Estimates for ideal, clean interfaces

| compound | method | remark | ideal work of separation [J/m²] |
|---|---|---|---|
| Pmmn RuB2(001) on C2/c CaGa4O7(100) | surrogate r2SCAN+rVV10 | this method failed a lab check: work of separation | 2.6 |